Surrogate-model predictions

ML-HSE06 gives Hf on Ti's site next to Sb on Ti's site in rutile TiO2 a complex binding energy, Hf_Ti(0) + Sb_Ti(+1) → Hf_Ti–Sb_Ti(+1) of -0.07 eV.

ML-estimated HSE06 gives the Na_Hf-H_i pair in HfSiO4 in I41/amd a binding energy when E_F lies at mid-gap of 1.93 eV.

ML-estimated HSE06 predicts that the nearest-neighbour configuration of B occupying one Hf site and Sc at a site normally held by Hf in HfO2 in Pca21 has a Fermi-level-dependent binding energy at the conduction band's bottom of -0.23 eV.

ML-estimated HSE06 predicts that the nearest-neighbour pair of the Zn_Ga substitutional defect and Sc occupying one Zn site in InGaZnO4 in P2/m (an ordered alloy) has an energy released by the reaction Sc_Zn(+1) + Zn_Ga(0) → Sc_Zn–Zn_Ga(+1) of 0.09 eV.

estimated HSE06 gives a nearest-neighbor pair of Mo at a W site and Mn replacing a W atom in 2H-WSe2 a stabilization energy of the pair in Mn_W(+1) + Mo_W(0) → Mn_W–Mo_W(+1) of -0.16 eV.

ML-predicted HSE06 predicts that the Cd_Hf-W_Hf complex in HfZrO4 in Pc (an ordered alloy) has a binding energy for Cd_Hf(-2) + W_Hf(+2) → Cd_Hf–W_Hf(0) of 0.96 eV.

ML-predicted HSE06 predicts that the nearest-neighbour configuration of the Mo_Zr substitutional defect and substitutional Y on the Zr site in m-ZrO2 (remark: shallow levels aren't counted) has a +1/0 level relative to the VBM of 2.93 eV.

estimated HSE06 gives Bi on Ge's site next to interstitial Co in diamond-cubic Ge in Fd-3m a neutral binding energy of -0.09 eV.

ML-predicted HSE06 gives the first-neighbour pair formed by the Na_i defect and a single Ti atom replacing Si in beta-Si3N4 a binding energy (positive if they attract) (Fermi level at the valence band's top) of 0.21 eV.

ML-HSE06 gives the +1 state of the F interstitial in ZnO (wurtzite) a migration barrier of 1.83 eV.

ML-r2SCAN gives Y migration by the interstitial mechanism in WS2 in P63/mmc (bulk 2H, charge +3) an energy barrier for diffusion (excluding formation) of 1.46 eV.

surrogate r2SCAN predicts that Cu migration by the vacancy mechanism in NiSi2 in Fm-3m (fluorite-type, on Si's site, paired with a vacancy of Si) has a diffusion barrier of 1.69 eV.